ML estimates.

Mg₂SiGeP₄ (I4̄) by ML-r²SCAN => optical permittivity ε_opt 8.1
Ba₂TeSe (Pmmn) by ML-r2SCAN+rVV10 => conduction-band effective mass 0.42 m_e
AuGa/AlAs(110) by ML-r²SCAN => interface energy per unit area 0.77 J m-2
amorphous SiYON (27.2 at.% Si, 8.6 at.% Y, 58.5 at.% O and 5.8 at.% N) by an ML model of a learned potential => mass density ρm 3.01 g/cm³
Nd2ReS4F2 (P-1) by ML-HSE (remark: 4f levels left out) => estimated VBM–CBM gap 1.79 eV
orthorhombic KCaF₃ (Pnma), europium atom occupying a calcium lattice site by ML-r2SCAN with HSE06 band edges (remark: further charges may be stable) => (0/+) CTL above the VBM 5.23 eV
Li5AgO4 (Pmma), at 300 K by ML-r²SCAN => isotopically pure lattice thermal conductivity 5.5 W/mK
amorphous Se-Si-Ga (13 at.% Si and 6 at.% Ga, balance Se) by ML-r2SCAN+D3 (remark: a learned potential made the glass) => ΔEf -0.19 eV/atom
Pt(001) coating on Al-ended V₂AlC(0001) by ML-r2SCAN+rVV10 (remark: this method failed a lab check) => interfacial cleavage energy 5.20 J m-2
Au(111) coating on LaScO₃(010) by ML-r2SCAN+rVV10 (remark: this method failed a lab check) => interfacial cleavage energy 1.03 J m-2
bilayer Nb₂CuTe₄ by ML-r2SCAN+rVV10 (remark: this method failed a lab check) => reversible work of separation per unit interface area 0.414 J m-2
Sr₃GeO(010) [Pnma]/SrO(100) [Fm3̄m] heterointerface, lattice match 2 by ML-r2SCAN+rVV10 with HSE06 band edges => barrier height for holes going from the film to the substrate 3.58 eV
Ir₃BN (P6₃mc) by ML-r²SCAN => K0 330 GPa
BaCa(CO₃)₂ (P321), cerium atom occupying a calcium lattice site, in the growth that favours it most by ML-r2SCAN with HSE06 band edges (remark: further charges may be stable) => midgap formation energy 0.54 eV
Tb4CuAg3 (P4/mmm) by ML-r²SCAN (remark: 4f levels left out) => estimated VBM–CBM gap 0.00 eV
GeAs₂O₅ (Pbcn) by ML-r2SCAN0 => low-frequency dielectric constant 10.2